However they are worded, all statements below give machine-learned estimates of the named method's results, not calculations or measurements. Some random noise has been added.

Note on a single Pt interstitial adjacent to interstitial Pt in Si (Fd-3m): neutral-state binding energy with estimated HSE06 is 1.08 eV.
At the estimated HSE06 level, the total complex binding energy (summed formation energies of the neutral constituents minus that of the neutral cluster) for a vacancy whose nearest neighbours include one Mg and two B in silicon is about 4.0 eV.
We consider a vacancy whose nearest neighbours include one Te in silicon after capturing the Li interstitial (remark: all defects neutral), for which the estimated HSE06 interstitial-to-cluster binding energy is 1.28 eV.
In this work, the binding energy (drop in energy from two distant neutral defects to one neutral pair) for the nearest-neighbour pair of the Pd_Ge substitutional defect and Na at an interstitial site in SiGe at the estimated HSE06 level is about 1.6 eV.
Estimated HSE06 | a complex of Ru at a site normally held by Ge and an interstitial Zn atom at nearest-neighbour separation in germanium (remark: all defects neutral) | defect-pair binding energy | about 2.0 eV
The total binding energy (neutral cluster relative to all its separate neutral parts, positive if bound) obtained with estimated HSE06 for a single InSiV defect in Ge is 1.2 eV.
